A fitted model's guesses for known or invented materials

According to ML-HSE06 + SOC, the Al0.8125Ga0.1875As/Si0.59375Ge0.40625 interface, pseudomorphic on InP(110) (remark: this method failed a lab check) has an electron barrier from the first layer into the second of -0.62 eV.

At the ML-HSE06 + SOC level, the Ge/Ge interface, pseudomorphic on Ge(110) (remark: this method failed a lab check) shows an electron barrier from the first layer into the second of 0.00 eV.

According to ML-HSE06 + SOC, In0.75Ga0.25As/Hg0.625Cd0.375S on InP(001) (remark: this method failed a lab check) has an electron barrier from the first layer into the second of -0.35 eV.

According to ML-HSE06 + SOC, MgSe/InP on InP(001) (remark: this method failed a lab check) has an electron barrier from the first layer into the second of -0.79 eV.

At the ML-HSE06 + SOC level, Si0.8125Ge0.0625Sn0.125/Si0.65625Ge0.21875Sn0.125 on Si(110) (remark: this method failed a lab check) shows an electron barrier from the first layer into the second of 0.04 eV.

At the ML-HSE06 + SOC level, GaSb/InAs0.375P0.625 on GaP(001) (remark: this method failed a lab check) shows an electron barrier from the first layer into the second of -0.23 eV.

According to ML-HSE06 + SOC, the Zn0.625Cd0.375Se/InAs interface, pseudomorphic on GaAs(001) (remark: this method failed a lab check) has an electron barrier from the first layer into the second of -0.45 eV.

At the ML-HSE06 + SOC level, the Zn0.5Cd0.5Se/InP interface, pseudomorphic on InP(001) (remark: this method failed a lab check) shows an electron barrier from the first layer into the second of 0.03 eV.

At the ML-HSE06 + SOC level, InAs0.625P0.375/In0.3125Al0.6875As0.5Sb0.5 on GaSb(001) (remark: this method failed a lab check) shows an electron barrier from the first layer into the second of 0.94 eV.

According to ML-HSE06 + SOC, the GaSb/In0.3125Al0.1875Ga0.5As0.4375Sb0.5625 interface, pseudomorphic on GaSb(001) (remark: this method failed a lab check) has an electron barrier from the first layer into the second of -0.27 eV.

At the ML-HSE06 + SOC level, Si/ZnS0.875Te0.125 on Si0.75Ge0.25(001) (remark: this method failed a lab check) shows an electron barrier from the first layer into the second of 0.46 eV.

At the ML-HSE06 + SOC level, the In0.25Ga0.75As/AlAs0.9375Sb0.0625 interface, pseudomorphic on GaAs(001) (remark: this method failed a lab check) shows an electron barrier from the first layer into the second of 0.32 eV.